Estimates, from a fitted model

Columns: ML-estimated bulk modulus [GPa]; ML-estimated thermal conductivity [W/(cm K)]; ML-estimated Debye temperature [K]; ML-estimated Young's modulus [GPa]; ML-estimated atomic volume [Å³ per atom]
Hf3Si0.8Ge0.2C2: 191 0.254 450 309 14.30
ScHS2: 34.5 0.0470 317 51 18.99
CdIn2: 44.0 0.74 137 26.3 24.3
LaMnTeO6: 129 0.0367 411 139 13.28
LiMgF3: 85 0.068 634 125 9.81
ZrInCN: 168 0.142 437 220 13.85
cubic ZrTi2 (space group Fd-3m, cubic): 99 0.150 287 88 19.57
Hf0.7Ti0.3GeO4: 213 0.0393 526 230 10.46
Cd2O4Ge0.2Si0.8: 124 0.0301 370 110 12.56
Tb12Se: 43.9 0.0304 176 59 30.8
monoclinic FeO4 (space group C2/c, monoclinic): 11.1 0.0453 218 19.8 14.71
RbBr0.06Cl0.94: 16.6 0.0211 166 19.3 36.1
La2Ti2S7: 70 0.0069 318 86 21.3
CaNi3Ti4O12: 206 0.0290 658 265 10.07
PtAlSi: 168 0.364 313 140 15.87
hexagonal LuBiPb (space group P6_3mc, hexagonal): 54 0.109 141 58 29.0
K9Al3ZnClF19: 41.1 0.0132 355 50 15.96
Na2V2CeO8: 61 0.0222 378 74 13.95
CaGe4Si2: 71 0.109 345 102 20.4
Eu2ZnAs2: 52 0.0134 248 81 25.8
NaNiPO4: 79 0.0381 557 123 11.08
YMn4In12: 68 0.145 235 89 21.2
VAg3S4: 30.9 0.0082 178 26.8 23.5
PbAsIO2: 40.0 0.0080 183 48.6 21.3
tetragonal ZrSnSe (space group P4/nmm, tetragonal): 103 0.148 335 149 21.5
N7Li5: 29.5 0.100 475 51 10.57
Fe(ClO3)2: 20.3 0.0288 261 32.2 14.75
EuTePO5F: 76 0.0285 341 98 13.26
CaOsPtGa: 137 0.166 237 131 18.11
NdPbClO2: 62 0.0146 231 71 19.42
Re0.1Mo0.9Si2: 215 0.226 719 399 13.36
Dy5S2O12: 120 0.0231 374 125 12.92